Approximate values: calculated results with some random noise added.

According to approximate HSE06, the complex binding energy for neutral pair from neutral constituents (positive if bound) for the magnesium-titanium pair (Mg_Al–Ti_Al) in alpha-aluminum oxide equals about 3.9 eV.
The approximate r2SCAN data give the max. E_TS over solute jumps for diffusion of aluminum-site scandium via aluminum vacancies in θ-aluminum oxide (C2/m, 3- charge state) as 1.99 eV.
The approximate HSE06 functional places the (2-/0) transition level below the conduction band for Si on Al's site next to interstitial N in wurtzite AlN (P63mc) (remark: the host may rearrange around Si_Al–N_i(-2)) at about 1.1 eV.
In the approximate HSE06 description of Au migration by the interstitial mechanism in AlN (P63mc, wurtzite, charge -1), the E_m in the (0 0 1) plane is about 0.4 eV.
The approximate r2SCAN+rVV10 with HSE06 band edges prediction for the p-type Schottky barrier height of F-43m BAs(110) with a P4/mmm TiAl(101) overlayer (remark: this method failed a lab check: a barrier's change between two metals on one substrate) is about 0.7 eV.
What does approximate PBE0 give for the (0/+) donor level above the valence band of the boron-carbon pair (B_Si–C_N) in β-silicon nitride? 1.97 eV.
Modelling largely disordered Sc₃Ni on HfO₂, with 4.5 O/nm² at the interface (remark: a learned potential made the glass) with approximate r2SCAN, one finds that the rigid work of separation is about 3.9 J m⁻².
Approximate r2SCAN predicts the complex binding energy for Pt_Si⁻ + Sn_Si⁰ ⇌ (Pt_Si-Sn_Si)⁻ (positive if bound) for the platinum-tin pair (Pt_Si–Sn_Si) in diamond cubic silicon (Fd-3m) to be -0.2 eV.
The value we adopt for the approximate HSE06 complex binding energy for E_F at the CBM (positive if bound) of the aluminum-phosphorus pair (Al_Ge–P_Ge) in germanium-I is about 0.7 eV.
For the nitrogen-titanium pair (N_O–Ti_In) in bixbyite indium(III) oxide (Ia-3), the ΔE relative to the closest pair (lowest found, q = 0, d = 4.3 Å) expected from approximate r2SCAN is 0.48 eV.
Property: three-dimensional diffusion barrier (upper limit); system: Se migration by the vacancy mechanism in MoS2 (P63/mmc, bulk 2H, on S's site, paired with a vacancy of S, charge 0) (remark: At the highest saddle the closed shell isn't the lowest electronic state; If the spin changes on the way, to 2 unpaired electrons, the barrier in r2SCAN could be as low as 2.49 eV; If the spin changes on the way, to 2 unpaired electrons, the barrier in HSE06 could be as low as 2.41 eV); approximate r2SCAN value: about 4.34 eV.
In the case of Inᵢ migration in rhombohedral yttrium oxyfluoride (R-3m, 1+ charge state), the E_m in the (0 0 1) plane from approximate HSE06 is 1.4 eV.
For Sb in place of Ge or Si at the interface of Ge on Si(111) (1.95×10¹⁴ per cm²), the E(impurity in Ge) − E(impurity in Si) at the approximate r2SCAN level of theory is 0.21 eV.
Based on approximate r2SCAN with HSE06 band edges, the p-type Schottky barrier height for Ti₄P₃ in contact with β-Ga₂O₃(100) (remark: this method failed its lab check) is estimated at 4.1 eV.
In this work, the (0/+) donor level above the valence band for zinc on a lattice site (Zn_Si) in diamond cubic silicon (remark: at or just beyond a band edge in HSE06) at the approximate r2SCAN level is about -0.2 eV.
The approximate HSE06 result for the segregation energy relative to bulk germanium of In in place of Ge or Si at the interface of Ge on Si(110) (1.59×10¹⁴ per cm²) is about 0.01 eV.
The three-dimensional diffusion barrier (upper limit) that approximate r2SCAN assigns to S migration by the vacancy mechanism in GeO2 (P42/mnm, rutile, on O's site, paired with a vacancy of O, charge +2) is about 2.44 eV.
Within approximate r2SCAN, the (+/2+) double donor level above the valence band for the calcium-vacancy pair (Ca_Ga–V_Ga) in wurtzite gallium(III) nitride (remark: Ca_Ga–v_Ga(+2) can rearrange into a lower defect; the host may rearrange around Ca_Ga–v_Ga(+2); Ca_Ga–v_Ga(+1) can rearrange into a lower defect; the host may rearrange around Ca_Ga–v_Ga(+1); Ca_Ga–v_Ga can rearrange into a lower defect) comes to 0.06 eV.
